single-layer WSi2N4 on a Ga(010) electrode was studied in ML-r2SCAN+rVV10, where its W_ad (unrelaxed) equals 0.26 J/m^2.
Hf2Mn3Co3Ag4As8 (P63/mmc) was studied in ML-r2SCAN+rVV10, where its E_form equals -0.33 eV/atom.